Estimates from a network trained on simulations.

Ca2I3Br [P-62m] / ML-r2SCAN+rVV10 / mean κ_lat at 300 K with no phonon–isotope scattering (r2SCAN phonon BTE) 0.85 W/mK
BaGaAlS4 [P4/nbm] / ML-r2SCAN / high-frequency dielectric constant 4.35
P42/ncm AuBr(001) on Fm-3m CaO(100) / ML-r2SCAN+rVV10 (remark: this method failed a lab check) / W_sep 0.29 J m⁻²
Tl in the Cu matrix (T = 450 K) / ML-r2SCAN / GB segregation free energy -0.76 eV
Na2PbO2 [P-1] / ML-r2SCAN / electronic part of the relative permittivity at the r²SCAN level 3.94
SrBi2O(BO3)2 [P63/m] / ML-G0W0 with spin-orbit coupling / estimated E_gap 4.21 eV
AuBO2 [Pna2_1] / ML-HSE06 / total (electronic + ionic) dielectric constant 7.9
Zn5B2Te8 [P2] / ML-G0W0 with spin-orbit coupling / estimated E_gap 2.07 eV